Surrogate-model predictions

Pnnm Pd2B(101) on F-43m GaP(110) / ML-r²SCAN+rVV10 (remark: this method failed a lab check: work of separation) / work per unit area to separate the interface into two free surfaces: 1.48 J/m^2
Pm-3m ZrRu(110) on P63/mmc VP(10-10) / ML-r²SCAN+rVV10 / work per unit area to separate the interface into two free surfaces: 3.5 J/m^2
Pm-3n Mo3Ge(111) on I41/amd CaCrO4(100) / ML-r²SCAN+rVV10 (remark: this method failed a lab check: work of separation) / work per unit area to separate the interface into two free surfaces: 2.24 J/m^2
WSi2(001) [I4/mmm]/BaSe3(001) [P-421m] junction / ML-r²SCAN+rVV10 (remark: this method failed a lab check: work of separation) / work per unit area to separate the interface into two free surfaces: 1.42 J/m^2
Hf3Si2(111) [P4/mbm]/KLuS2(10-11) [R-3m] junction / ML-r²SCAN+rVV10 (remark: this method failed a lab check: work of separation) / work per unit area to separate the interface into two free surfaces: 1.08 J/m^2
Sr2Nb5O9(001) [P4/mmm]/Li3PO4(101) [Pnma] junction / ML-r²SCAN+rVV10 (remark: this method failed a lab check: work of separation) / work per unit area to separate the interface into two free surfaces: 1.24 J/m^2
CuAu(110) [P4/mmm]/Fe3C(010) [Pnma] junction / ML-r²SCAN+rVV10 / work per unit area to separate the interface into two free surfaces: 3.43 J/m^2
Fe(111) [Im-3m]/GaP(110) [F-43m] junction / ML-r²SCAN+rVV10 (remark: this method failed a lab check: work of separation) / work per unit area to separate the interface into two free surfaces: 2.73 J/m^2
Pt3Si(11-1) [C2/m]/LaH2(110) [Fm-3m] junction / ML-r²SCAN+rVV10 / work per unit area to separate the interface into two free surfaces: 2.76 J/m^2
ZrRu(110) [Pm-3m]/Y4C5(110) [Pbam] junction / ML-r²SCAN+rVV10 / work per unit area to separate the interface into two free surfaces: 2.58 J/m^2
Fm-3m TiC(100) on Pm-3m TbHg(110) / ML-r²SCAN+rVV10 / work per unit area to separate the interface into two free surfaces: 2.39 J/m^2
Dy(10-11) [P63/mmc]/PrMg2(100) [Fd-3m] junction / ML-r²SCAN+rVV10 / work per unit area to separate the interface into two free surfaces: 2.05 J/m^2
HfSi(110) [Pnma]/Al2O3(11-23) [R-3c] junction / ML-r²SCAN+rVV10 (remark: this method failed a lab check: work of separation) / work per unit area to separate the interface into two free surfaces: 1.6 J/m^2
P-3m1 NiTe2(0001) on F-43m SiGe(110) / ML-r²SCAN+rVV10 (remark: this method failed a lab check: work of separation) / work per unit area to separate the interface into two free surfaces: 0.96 J/m^2
Mo(110) [Im-3m]/YAg(110) [Pm-3m] junction / ML-r²SCAN+rVV10 / work per unit area to separate the interface into two free surfaces: 3.18 J/m^2
Ir(110) [Fm-3m]/MoSe2(0001) [P63/mmc] junction / ML-r²SCAN+rVV10 (remark: this method failed a lab check: work of separation) / work per unit area to separate the interface into two free surfaces: 1.47 J/m^2
Pb(111) on top of BiOCl(001) / ML-r²SCAN+rVV10 (remark: this method failed a lab check: a work of adhesion's change between two substrates) / reversible work per unit area to separate the interface into two free surfaces: 0.33 J/m^2
MgSiAs2(100) [I-42d]/InGaN2(100) [Pmc21] [wurtzite (11-20)] junction / ML-r²SCAN+rVV10 / work per unit area to separate the interface into two free surfaces: 1.84 J/m^2
TiSi2(001) [Fddd]/Pd(111) [Fm-3m] junction / ML-r²SCAN+rVV10 / work per unit area to separate the interface into two free surfaces: 4.93 J/m^2
TaC(100) [Fm-3m]/CoSn2(100) [I4/mcm] junction / ML-r²SCAN+rVV10 / work per unit area to separate the interface into two free surfaces: 1.32 J/m^2
YNi2(111) [Fd-3m]/Pt(111) [Fm-3m] junction / ML-r²SCAN+rVV10 / work per unit area to separate the interface into two free surfaces: 4.41 J/m^2
Ru7B3(0001) [P63mc]/GaP(111)A [F-43m] junction / ML-r²SCAN+rVV10 (remark: this method failed a lab check: work of separation) / work per unit area to separate the interface into two free surfaces: 3.32 J/m^2
Fm-3m KBr(100) on P-31m SrSb2O6(10-12) / ML-r²SCAN+rVV10 / work per unit area to separate the interface into two free surfaces: 0.41 J/m^2
Pm-3m HoTl(100) on Pnma YF3(111) / ML-r²SCAN+rVV10 (remark: this method failed a lab check: work of separation) / work per unit area to separate the interface into two free surfaces: 1.29 J/m^2